Estimates, from a fitted model

Table. ML-estimated formation enthalpy [eV/atom].
dizirconium carbide: -0.8
Ti6O3.78N1.62: -2.4
KBPd2O3F2: -1.8
Ho0.6W0.4B2: -0.65
Co2LiGa: -0.19
La3InCu15Pd: -0.20
Li2CdCl4: -1.8
Cs2RbLaCl6: -2.4